Estimates, from a fitted model

Table. ML-estimated H_V [GPa].
Bi$_2$K$_3$LaMnS$_7$ is 1.34
Ti$_{0.81}$Al$_{1.19}$ is 4.60
Ho2PtC4 [Ibam] is 9.0
Ti$_{0.78}$Hf$_{0.22}$C is 27.9
Co1.58Re0.42NiGe is 6.3
Ru$_{0.04}$Os$_{0.96}$Ge is 8.9
HoO$_7$TaY$_2$ is 9.4
FeCu12 [I4/mmm] is 3.55
AsSi$_6$ is 8.7
La$_3$O$_2$Sb$_2$Tl$_2$ is 2.84
FeGa2.6Al0.4 is 6.3
YAl6 is 3.89
C$_5$HfNb$_4$ is 22.7
Zr0.67Ti0.33Zn2 is 5.6
BCeRh$_2$Ti$_2$ is 8.0
YAu5 is 2.70
Li$_{0.95}$Cl$_{0.05}$ is 0.131
BaPt$_{13}$ is 1.98
Mn$_{0.98}$Re$_{0.02}$ is 6.4
Cr$_{1.86}$V$_{1.14}$Ga [Pm$\bar{3}$n, No. 223] is 6.6
Ta0.92W0.08C is 19.0
Cd$_{2.99}$Y$_{0.01}$Sb$_2$ [P$\bar{3}$m1, No. 164] is 0.69
SmEuCuSe$_{0.75}$S$_{2.25}$ is 2.23
CrNiC2 is 12.5